| formula | symmetry | theory | result |
|---|---|---|---|
| ZnV4Br8 | F-43m | ML-DFT-r2SCAN | estimated volumetric deformation potential of the energy gap -0.22 eV |
| tetragonal Ag$_{2}$Pt$_{5}$Te | I4mm, tetragonal | ML-DFT-HSE06 | estimated E$_{g}$ (with SOC) 0.00 eV |